ML-r2SCAN predicts that Au12 Cu8 Pd15 Pt5 (Amm2) has an ωp of 4.60 eV.
ML-r2SCAN gives As2 Hf1 Zr2 (P4/mbm) an ωp of 2.53 eV.
ML-r2SCAN predicts that La5 S8 Sn1 (P-62c) has an ωp of 1.47 eV.
ML-r2SCAN predicts that La5 Li3 Ni1 (P63/mcm) has an ωp of 2.34 eV.
ML-r2SCAN predicts that In3 Ru2 Y2 (C2/m) has an ωp of 3.25 eV.
ML-r2SCAN predicts that Na2 Os4 P2 Si2 Th1 (P4/nmm) has an ωp of 3.19 eV.
ML-r2SCAN predicts that Ga3 Ge3 La4 Pt16 Y1 (Pmmm) has an ωp of 2.99 eV.
ML-r2SCAN+rVV10 gives AcLaTe2 (R-3m) an ωp of 4.55 eV.
ML-r2SCAN predicts that Al7 Zr1 (P4/mmm) has an ωp of 6.13 eV.
ML-r2SCAN gives Zr10Ni15Ir9Pd6 (Cmmm) an ωp of 2.78 eV.
ML-r2SCAN+rVV10 gives Ca1 Pd2 Se4 Sn1 (I-42m) an ωp of 2.24 eV.
ML-r2SCAN predicts that Ba3 Ca9 N24 Np4 Ti8 (C2/m) has an ωp of 0.74 eV.